Calculated results with some random noise added

crystal & space group & system & functional & remark & result \\
\hline
wurtzite GaN & P63mc & 1NN complex of N at an interstitial site with the S_N substitutional defect & approximate HSE06 & S_N–N_i(+4) has rearranged away from the named sites; S_N–N_i(+4) may not be converged; the host may rearrange around S_N–N_i(+2) & transition level below conduction band (+4/+2) 2.71 eV \\
Hf0.5Zr0.5O2 in hafnia's polar orthorhombic form, with Hf and Zr in alternate (001) planes & - & Mg_Hf-W_Hf complex & approximate HSE06 & - & transition level below conduction band (-1/-2) 2.07 eV \\
monoclinic HfO2 & P21/c & one N atom in place of a host O atom and Si on the Hf sublattice side by side & approximate HSE06 & N_O–Si_Hf(+4) has rearranged away from the named sites & +4/+3 transition level relative to the CBM (downward) 4.44 eV \\
diamond cubic Si & Fd-3m & P on Si's site next to interstitial Si & approximate HSE06 & the host may rearrange around P_Si–Si_i(+3); P_Si–Si_i(+1) has rearranged away from the named sites; at or just beyond a band edge in HSE06 & transition level below conduction band (+3/+1) 1.57 eV \\
bixbyite Y2O3 & - & F on O's site next to a vacancy of O & approximate HSE06 & - & energy of the +2/+1 transition below the conduction band bottom 1.88 eV \\
SiGe, ordered as zinc blende (the real alloy is random) & - & B on Si's site next to interstitial F & approximate HSE06 & B_Si–F_i(0) can rearrange into a lower defect; B_Si–F_i can rearrange into a lower defect & 0/-2 thermodynamic level below the CBM 0.14 eV \\
4H-SiC & - & Ga_Si-H_i complex & approximate HSE06 & - & 0/-2 thermodynamic level below the CBM 0.79 eV \\
wurtzite ZnO & - & Li on Zn's site next to a vacancy of Zn & approximate HSE06 & - & 0/-1 transition level relative to the CBM (downward) 1.47 eV \\
α-Al2O3 & - & C_Al-Mg_Al pair & approximate HSE06 & C_Al–Mg_Al(-4) has rearranged away from the named sites; the host may rearrange around C_Al–Mg_Al(-4); C_Al–Mg_Al(-4) may not be converged & depth of the -2/-4 level below the CBM 1.43 eV \\
fluorite CaF2 & - & Na on Ca's site & approximate HSE06 & - & charge transition level (+1/0) below the conduction band minimum 8.62 eV \\
β-Ga2O3 & - & Be at a Ga site & approximate HSE06 & - & E_C − ε(0/-1) 2.85 eV \\
Si2N2O & Cmc21 & Al on Si's site next to a vacancy of N & approximate HSE06 & Al_Si–v_N can rearrange into a lower defect & ε(0/-1) measured down from the conduction band edge 2.38 eV \\
β-Si3N4 & - & B at a site normally held by Si paired with interstitial H at nearest-neighbour distance & approximate HSE06 & - & transition level below conduction band (0/-2) 1.54 eV \\
wurtzite AlN & P63mc & V_Al defect paired with the C-on-N substitution at nearest-neighbour distance & approximate HSE06 & C_N–v_Al(-4) may not be converged; C_N–v_Al can rearrange into a lower defect & transition level below conduction band (-3/-4) 0.76 eV \\
hexagonal La2O3 & P-3m1 & F_O-Hf_La complex & approximate HSE06 & - & charge transition level (-1/-2) below the conduction band minimum -0.15 eV \\
HfSiO4 & I41/amd & Si_Hf-H_i pair & approximate HSE06 & - & +2/+1 thermodynamic level below the CBM 6.35 eV \\